ML-DFT (r2SCAN) gives Ce$_4$CuP (cerium copper phosphide) (P4/mcc) (remark: without LO-TO splitting) a top optical phonon of 207 cm⁻¹.

ML-r²SCAN+U gives CaZnTi2S6 (R3) (remark: without LO-TO splitting) a top optical phonon of 379 cm⁻¹.